formula  symmetry  functional  conduction-band effective mass [mₑ]
CdSbO2F  P2_1/m  ML-r2SCAN+rVV10  0.81
BaPaCuSiS5  P2_1/m  ML-r²SCAN  10.6
BaLa2O4  Pnma  ML-r²SCAN  0.85
Ba2UO2(PO4)2  C2/m  ML-r²SCAN  35